At the ML-r2SCAN level, a film of AuSr on amorphous SiO₂ (remark: a learned potential made the glass; this method failed a lab check) shows an effective workfunction Φ_eff of 2.94 eV. At the ML-r²SCAN+rVV10 with HSE06 band edges level, a F_O center in rhombohedral WO₂ [R3m] (remark: further charges may be stable) shows an acceptor ionization energy (0/-) of 1.54 eV. According to ML-r2SCAN, La2Al3Ni21B6C2 [Cmmm] has a bulk modulus of 198 GPa. At the ML-HSE06 + spin-orbit coupling level, Al0.3125Ga0.6875P/AlP on GaAs(001) (remark: this method failed a lab check) shows a valence band step from the second layer to the first layer of 0.43 eV. According to ML-r²SCAN+rVV10, the PtTe/1L-PtTe₂ contact has an unrelaxed work of adhesion of 0.45 J m-2. At the ML-r2SCAN level, tetragonal BaAuSn₂(001) [I4/mmm] shows a workfunction of 3.79 eV. At the ML-r²SCAN+rVV10 with HSE06 band edges level, the Mo(110)/1L-h-BN contact (remark: this method failed a lab check) shows an electron injection barrier of 2.07 eV. According to ML-r2SCAN, a dilute Al solute in Si [Im-3m] has a solution energy relative to the elemental solute of 0.59 eV.